Estimates for ideal, clean interfaces

Crystal	Functional	Remark	Work of separation per unit area [J/m²]
Pt (111) on a NdRhO3 (011) substrate	ML-predicted r2SCAN+rVV10	this method failed a lab check: work of separation	2.38
Pnnm Pd2B(101) on P-43m Cu3NbS4(110)	ML-predicted r2SCAN+rVV10	this method failed a lab check: work of separation	1.23